C3N3F3 (space group C2/c) by ML-r²SCAN → electron effective mass m* 3.5 m₀
TiW (110) [Fd-3m] [bcc (110)] on InAs (110) [F-43m] by ML-r2SCAN+rVV10 with HSE06 band edges (remark: this method failed a lab check) → n-type Schottky barrier height -0.54 eV
Cs2Th2Sb3 (space group P-6m2) by ML-rev-vdW-DF2 → predicted electronic band gap 0.00 eV
Ga on H-terminated diamond(001) by ML-r²SCAN → interface energy 0.83 J/m2
RbSr2Ca2H9 (space group R-3m), (11-23) surface by ML-r2SCAN+rVV10 → E_vac − E_VBM 4.52 eV
CsCrGa3H4Rh (space group Immm), (112) face by ML-r2SCAN+rVV10 → surface energy σ 0.61 J/m2
IrNi3Ca2Si4 (space group P-4m2) by ML-r²SCAN → elastic shear modulus 74 GPa
Ba0.5Sr0.5ZrO3/SrZr0.25Sn0.75O3, (001) orientation, at the in-plane lattice constant of SrHf0.75Ti0.25O3 by an ML model of a dielectric-dependent hybrid with spin–orbit coupling (remark: this method failed a lab check) → conduction band offset ΔEc (positive if lower in the first layer) -0.26 eV
C-doped Ir at 450 K by ML-r²SCAN → ΔG_seg (bulk → GB) -1.24 eV
La(001) on Ni2Si(210) (Co2Si structure) by ML-r2SCAN+rVV10 (remark: this method failed a lab check) → work of separation W_sep 3.04 J/m2
ordered Hf0.75Zr0.25S2 (space group R-3m), F substituting for S (F_S) by ML-r2SCAN+rVV10 with HSE06 band edges (remark: further charges may be stable) → trap level Et − Ev (0/+) 1.65 eV
interface between Ag (111) and Sn-terminated SrSnO3 (010) (orthorhombic perovskite type) by ML-r2SCAN+rVV10 with HSE06 band edges → n-type Schottky barrier height 1.04 eV